{"formula": "magnesium metaniobate", "sg": "Pbcn, No. 60", "case": "Cl at the O position", "xc": "ML-hybrid DFT (HSE06)", "remark": "further charges may be stable", "(0/+1) donor level above the valence band [eV]": 3.90}
{"formula": "V2Ga5–InGaP2(110) interface", "xc": "ML-r²SCAN with HSE06 band edges", "remark": "this method failed a lab check", "electron barrier height [eV]": 0.83}
{"formula": "Ga2Ni4Ge5", "sg": "R-3m, No. 166", "xc": "ML-DFT (r2SCAN)", "room-temperature resistivity [μΩ·cm]": 19.6}
{"formula": "Pm-3m Ti3AlN(100) on Pnma YCuS2(100)", "xc": "ML-r²SCAN+rVV10", "remark": "this method failed a lab check", "separation work [J/m2]": 1.55}
{"formula": "MnRbF4", "sg": "P21/c, No. 14", "xc": "ML-r²SCAN+U", "predicted band gap [eV]": 2.00}
{"formula": "PtRu15B24", "sg": "P3m1, No. 156", "xc": "ML-DFT (r2SCAN)", "bulk modulus K [GPa]": 315}
{"formula": "MnLa2RaO5", "sg": "I4/mcm, No. 140", "xc": "ML-r²SCAN+U", "bulk modulus K [GPa]": 112}
{"formula": "YPt2–N-terminated diamond(100) interface", "xc": "ML-r²SCAN with HSE06 band edges", "remark": "this method failed a lab check", "electron barrier height [eV]": 3.56}
{"formula": "Al2Ga2Co9Te2Pd9", "sg": "C2/m", "xc": "ML-DFT (r2SCAN)", "plasma frequency [eV]": 3.46}
{"formula": "amorphous In78W12Mg10 oxide", "xc": "ML-r²SCAN+rVV10", "remark": "a learned potential made the glass", "formation energy per atom [eV per atom]": -1.95}
{"formula": "AlIn2Sb3", "sg": "P-4, No. 81", "xc": "ML-DFT (r2SCAN)", "electronic contribution to the dielectric constant from r2SCAN": 13.0}
{"formula": "VSn2 on O-terminated diamond(001)", "xc": "ML-r²SCAN with HSE06 band edges", "remark": "this method failed a lab check", "electron barrier height [eV]": 3.29}
{"formula": "Ba2TiSiP4", "sg": "Pmn21", "xc": "ML-DFT (r2SCAN)", "m_h* [m_0]": 0.91}
{"formula": "a-Al2O3 covered by crystalline HfV", "xc": "ML-DFT (r2SCAN)", "remark": "a learned potential made the glass; this method failed a lab check", "effective work function [eV]": 3.53}
{"formula": "AlInMnS4", "sg": "I-4, No. 82", "xc": "ML-r²SCAN+rVV10", "electron effective mass m* [m_0]": 0.79}
{"formula": "silver fluorosulfonate", "sg": "P21, No. 4", "case": "N at the O position, in the growth that favours it most", "xc": "ML-r²SCAN with HSE06 band edges", "remark": "further charges may be stable", "energy of defect formation with the Fermi level at the gap centre [eV]": 2.98}